Estimates for ideal, clean interfaces

Task: estimate the estimated r2SCAN+rVV10 result for an Ag(001)/RuO₂(101) stack (remark: this method has passed no lab check, and failed one on pairs that react).
Answer: separation work 1.4 J m-2

Task: estimate the estimated r2SCAN+rVV10 result for Pm-3m NdHg(110) on Fm-3m Ag(111).
Answer: ideal work of separation (W_sep) 1.85 J m-2

Task: estimate the estimated r2SCAN+rVV10 result for TiGa₃(001) on Er(0001).
Answer: ideal work of separation (W_sep) 3.16 J m-2

Task: estimate the estimated r2SCAN+rVV10 result for Nb₄N₅(001) on Mo₅Si₃(100).
Answer: ideal work of separation (W_sep) 3 J m-2

Task: estimate the estimated r2SCAN+rVV10 result for P6222 NbGe2(10-11) on P6/mmm BaAg5(11-21).
Answer: ideal work of separation (W_sep) 1.86 J m-2

Task: estimate the estimated r2SCAN+rVV10 result for Fm-3m Al(110) on Fm-3m Fe3Si(100).
Answer: ideal work of separation (W_sep) 3.67 J m-2

Task: estimate the estimated r2SCAN+rVV10 result for LaH₂(111) on Pt₂Te₃(0001).
Answer: ideal work of separation (W_sep) 1.76 J m-2

Q: What does estimated r2SCAN+rVV10 give for P3121 BeF2(10-11) on Fm-3m LiI(100)?
A: The ideal work of separation (W_sep) is 0.59 J m-2.

Q: What does estimated r2SCAN+rVV10 give for KLaO₂(0001) on BP(111)B?
A: The ideal work of separation (W_sep) is 0.65 J m-2.

Q: What does estimated r2SCAN+rVV10 give for a Co(0001)/SrMoO₃(110) stack (remark: this method has passed no lab check, and failed one on pairs that react)?
A: The separation work is 2.04 J m-2.

Q: What does estimated r2SCAN+rVV10 give for hexagonal Co(101̄0) on Bi₂O₂Te(103) (remark: this method failed a lab check: work of separation)?
A: The ideal work of separation (W_sep) is 1.84 J m-2.

Q: What does estimated r2SCAN+rVV10 give for TbZn(110) on CsGeI₃(112̄0) (remark: this method failed a lab check: work of separation)?
A: The ideal work of separation (W_sep) is 1.44 J m-2.